Formula & Space group & Functional & n(0) \\
\hline
MnPdC2O6 & #15 & ML-r²SCAN shifted to the HSE06 gap & 2.1 \\
Ca3Mg3Bi3Sb & R-3m & ML-r²SCAN shifted to the HSE06 gap+SOC & 3.4 \\